# Values estimated by a neural network

Compound & Symmetry & Theory & Remark & Result \\
\hline
monolayer WSSe (S side down) on RhTe2 & - & ML-r²SCAN+rVV10 & - & unrelaxed work of separation 0.31 J/m² \\
Cr2P2O7 (chromium(II) diphosphate) & No. 12 & ML-r²SCAN and HSE06 & - & static dielectric constant 7.6 \\
P-3m1 SrZn2As2(0001) on F-43m InP(110), fit 3 & - & ML-r²SCAN+rVV10 & this method failed a lab check & work of separation 0.83 J/m² \\
Fe on amorphous HfO2 & - & ML-r²SCAN & a learned potential made the glass & unrelaxed work of separation 2.38 J/m² \\